Estimates, from a fitted model

For each compound: ML-estimated band gap [eV]; ML-estimated atomic volume [Å³]; ML-estimated incompressibility [GPa]
Sr0.95Ni0.995Cu0.005O3 | 1.5, 11.8, 99
Be$_3$Al$_2$Ge$_6$O$_{18}$ | 6.5, 12.0, 154
NaGa$_2$AgSe$_4$ | 2.0, 25, 41.1
Li1.9Tl0.1O | 4.6, 9.2, 71
HfS$_{1.69}$Se$_{0.31}$ | 1.7, 23, 39.4
Cs$_2$AgBiBr$_{1.1}$I$_{4.9}$ | 2.0, 42, 19.2
W$_{0.8}$Mo$_{0.2}$O$_3$ | 2.6, 13.9, 94
K$_{0.06}$Rb$_{0.94}$NbO$_3$ | 3.3, 14.5, 101
EuAg2SiS4 | 2.3, 22, 51
Fe0.05Bi1.95O3 | 2.8, 16.4, 60
Sr$_3$Gd$_2$(PS$_4$)$_4$ | 3.3, 24, 39.1
LiAs$_{0.98}$P$_{0.02}$Se$_2$ | 1.2, 22, 26.6
KSmGe$_{0.8}$Sn$_{0.2}$Se$_4$ | 2.1, 29, 23.9
Pr$_2$Cu$_2$Te$_5$ | 0.52, 26, 60
Y0.01Yb0.99OF | 4.9, 12.5, 139
P-3m1 GeI$_{1.6}$Cl$_{0.4}$ | 2.5, 34, 20.5
P-3m1 La$_{0.01}$Nd$_{1.99}$O$_3$ | 4.7, 15.6, 138
CsErSnS4 | 2.6, 29, 26.5
AgTa3Se2S12 | 1.3, 22, 30.1
LiS2AsOF6 | 4.2, 15.2, 14.0
NaNb$_2$PSe$_{10}$ | 1.3, 26, 24.5
H$_{15}$AuCl$_2$O$_8$ | 3.2, 10.0, 18.7
Cs3Sb0.37Bi1.63Br9 | 2.5, 38, 12.9
Na2.82Tl0.18Cu2SbO6 | 2.0, 11.6, 88